Surrogate-model predictions

Crystal & Symmetry & Case & Functional & Binding energy (positive if they attract) (Na_Hf(-1) + O_Hf(+1) → Na_Hf–O_Hf(0)) [eV] \\
\hline
monoclinic HfO$_2$ & P2$_1$/c & oxygen-sodium pair (O$_{\mathrm{Hf}}$–Na$_{\mathrm{Hf}}$) & surrogate HSE & 1.68 \\